These calculated values have been blurred a little, so none is exact

crystal; space group; system; functional; remark; result
ZnS; F-43m; Al on interstitial sites in charge state +1, zinc-blende; approximate r2SCAN; -; migration enthalpy (in all three dimensions) 0.59 eV
GaP; -; Al_Ga with a neighbouring V_Ga with charge -3, zinc-blende; approximate r2SCAN; -; migration barrier (in all three dimensions) 1.89 eV
CoSi2; -; As(Si) diffusing via V(Si), fluorite-type; approximate r2SCAN; -; migration barrier (in all three dimensions) 1.81 eV
bixbyite Y2O3; -; interstitial Ga atoms with charge +3; approximate r2SCAN; -; kinetic barrier to long-range diffusion (in all three dimensions) 0.9 eV
bulk hexagonal BN; -; C on N moving with a neighbouring V_N with charge 0; approximate r2SCAN; -; migration energy (in all three dimensions) 5.81 eV
ZrO2; P21/c; vacancy-mediated Ge diffusion, monoclinic, on Zr's site, paired with a vacancy of Zr, charge -4; approximate r2SCAN; -; long-range migration barrier (along [0 0 1]) 2.46 eV
In2O3; -; W in interstitial configuration with charge +4, bixbyite; approximate r2SCAN; "In r2SCAN a form with the displaced host atom further from the guest, or the host further rearranged, lies up to 1.2 eV below the lowest compact form; If the spin changes on the way, to 2 unpaired electrons, the barrier in r2SCAN could be as low as 1.58 eV; If the spin changes on the way, to 2 unpaired electrons, the barrier in HSE06 could be as low as 1.50 eV"; migration energy (in all three dimensions) 2.8 eV
Ge; -; Bi on Ge moving with a neighbouring V_Ge in the -2 charge state, diamond-cubic, unpaired electrons: 1; approximate HSE06; "At the lowest form or the saddle a carrier is only weakly bound, and spreads over much of the supercell; The program warned of excitonic_instability at the lowest form or on the highest hop, so an electronic state may not be the lowest"; long-range migration barrier (in all three dimensions) 1.35 eV